Surrogate-model predictions

Crystal & Theory & Remark & Work of separation [J/m²] \\
\hline
Fddd RuGa2(001) on F-43m GaAs(111)B & ML-r2SCAN+rVV10 & - & 1.7 \\
film of hexagonal NdGa$_{2}$ (10$\bar{1}$1) on orthorhombic NdScO$_{3}$ (001) & ML-r2SCAN+rVV10 & this method failed a lab check: work of separation & 1.5 \\
Pm-3m CoGa(111) on Pmmn Ag3Sn(100) & ML-r2SCAN+rVV10 & - & 2.5 \\
film of tetragonal TaNi$_{2}$ (110) on cubic AuZn (110) & ML-r2SCAN+rVV10 & - & 3.4 \\
film of cubic HgPo (100) on orthorhombic TiGe$_{2}$ (010) & ML-r2SCAN+rVV10 & - & 1.2 \\
P63/mmc AuSn(0001) on I4/m Nb5Te4(110) & ML-r2SCAN+rVV10 & - & 1.1 \\
film of orthorhombic TiB (101) on hexagonal TiSe (10$\bar{1}$0) & ML-r2SCAN+rVV10 & - & 2.6 \\
film of cubic FeCo (110) on tetragonal RuO$_{2}$ (100) & ML-r2SCAN+rVV10 & - & 3.2 \\
film of tetragonal W$_{2}$B (001) on orthorhombic Ni$_{2}$Ge (001) & ML-r2SCAN+rVV10 & - & 5.3 \\
film of cubic AuZn (100) on orthorhombic BaCO$_{3}$ (001) & ML-r2SCAN+rVV10 & this method failed a lab check: work of separation & 0.4 \\
film of tetragonal TaMoN (001) on cubic Mo$_{3}$Ge (100) & ML-r2SCAN+rVV10 & - & 2.5 \\
P42/mnm IrO2(100) on P63/mmc Ti2GaC(0001) & ML-r2SCAN+rVV10 & - & 6.1 \\
P4/mmm FeNi(100) on F-43m BAs(110) & ML-r2SCAN+rVV10 & this method failed a lab check: work of separation & 2.7 \\
film of hexagonal AuSn (10$\bar{1}$1) on orthorhombic Ir$_{2}$Si (001) & ML-r2SCAN+rVV10 & - & 2.6 \\
film of hexagonal Hf (10$\bar{1}$1) on cubic AlP (110) & ML-r2SCAN+rVV10 & this method failed a lab check: work of separation & 2.6 \\
film of cubic Nb$_{3}$Ge (100) on rhombohedral KPrO$_{2}$ (10$\bar{1}$4) & ML-r2SCAN+rVV10 & this method failed a lab check: work of separation & 1.3 \\